ML-r2SCAN and r2SCAN+rVV10 gives triclinic Sn₂Zn₄Ge₂SbAs₇ [P1] an electronic contribution to the dielectric constant of 14.2.
ML-r2SCAN+rVV10 predicts that W (110) bonded to BaO (001) (remark: this method failed a lab check) has a reversible work per unit area to separate the interface into two free surfaces of 1.32 J m-2.
ML-r²SCAN gives a Ti₃Ir/AlGaN₂ (000-1) Schottky contact an interfacial energy of -0.99 J m-2.
ML-HSE predicts that monoclinic FeLi₂O₃ [C2/c] has an electronic contribution to the dielectric constant of 5.40.
ML-r²SCAN gives monoclinic V₂ZnMg₂O₈ [P2₁/c] a r2SCAN-BTE orientationally averaged lattice thermal conductivity at 300 K in the isotopically pure limit of 2.73 W/(m K).
ML-HSE predicts that monoclinic Fe₃TlNa₄O₈ [C2/c] has an estimated E_g of 2.84 eV.
ML-r2SCAN+rVV10 predicts that amorphous In69Nb31 oxide (remark: a learned potential made the glass) has a Young's modulus of 97 GPa.
ML-r2SCAN+rVV10 gives MgSe (100)/ZnSnF₆ (01-12) (remark: this method failed a lab check) a work per unit area to separate the interface into two free surfaces of 0.58 J m-2.
ML-r²SCAN gives La3Hf5Co4Sb5 [I4/mcm] a Drude plasma energy ħΩ_p of 1.83 eV.
ML-r²SCAN predicts that the (111) face of monoclinic In₄CuTe₃ [P2/c] has a workfunction of 4.32 eV.
ML-r2SCAN with HSE06 band edges predicts that an Y₂Au/Si (001) Schottky contact, with interfacial Se (remark: this method failed a lab check) has a Schottky barrier height for electrons of 0.11 eV.
ML-HSE gives tetragonal SnAgO₂F [P4mm] an estimated E_g of 1.60 eV.
ML-HSE06 + spin-orbit coupling gives the interface of AlAs with Al₀.₅₆₂₅Ga₀.₄₃₇₅Sb grown on InAs(110) (remark: this method failed a lab check) an E_c(Al₀.₅₆₂₅Ga₀.₄₃₇₅Sb) - E_c(AlAs) of 0.56 eV.
ML-r²SCAN predicts that amorphous S89Ta11 oxide (remark: a learned potential made the glass) has an estimated band gap E_g including band-tail states of 3.60 eV.
ML-r2SCAN with HSE06 band edges predicts that Ba on La's site in LaCuOSe [P4/nmm] (in the growth that favours it most) (remark: further charges may be stable) has an E_form (E_F at midgap) of -0.34 eV.
ML-r2SCAN+rVV10 with HSE06 band edges predicts that a Ca (100)/BaZrO₃ (100) stack (remark: this method failed a lab check) has a Schottky barrier height for electrons of 0.05 eV.